Predictions of a model fitted to DFT:

ML-r2SCAN+rVV10 predicts that orthorhombic KBa2Br5 in Pnma, #62 has a hole mass of 3.9 m_e.

ML-HSE06 with spin-orbit coupling where it matters, averaged at 300 K gives monoclinic KTlGa2S4 in C2/c, #15 (carriers: holes) a mean hole mass in HSE06 of 1.16 mₑ.

ML-r2SCAN+rVV10 predicts that TlPbI2Br in Cmcm has a hole mass of 0.78 m_e.

ML-r2SCAN+rVV10 predicts that monoclinic RbGa3S5 in P21/c, #14 has a hole mass of 2.97 m_e.

ML-r2SCAN+rVV10 gives tetragonal Tl4HgBr6 in P4/mnc, #128 a hole mass of 1.05 m_e.

ML-r2SCAN+rVV10 predicts that monoclinic C4H6P10 in P21/c, #14 has a hole mass of 1.84 m_e.

ML-r²SCAN predicts that rhombohedral ordered Ba0.5Sr0.5B2Cl4F4 in R-3m, #166 has a hole mass of 5.3 m_e.

ML-r2SCAN+rVV10 predicts that monoclinic SrBi2SiS6 in P2/c, #13 has a hole mass of 1.23 m_e.

ML-r2SCAN+U gives ZrVO4 in Cmmm a hole mass of 2.82 m_e.

ML-r2SCAN+rVV10 predicts that monoclinic Cs3TlF6 in C2, #5 has a hole mass of 7.9 m_e.

ML-r²SCAN predicts that Ho2Sn3Ge4Se5S6 in P1 has a hole mass of 0.52 m_e.

ML-r²SCAN predicts that SrMgMo2O8 in P-3m1 has a hole mass of 2.87 m_e.

ML-r2SCAN+rVV10 predicts that monoclinic SrBiTiO3F3 in Pc, #7 has a hole mass of 2.80 m_e.

ML-r2SCAN+rVV10 predicts that triclinic LaNbO4 in P-1, #2 has a hole mass of 4.0 m_e.

ML-r²SCAN gives LaCeH2S2 in P-6m2 a hole mass of 11.3 m_e.

ML-r2SCAN+U predicts that Sc2TiO5 in Cmc21 has a hole mass of 2.47 m_e.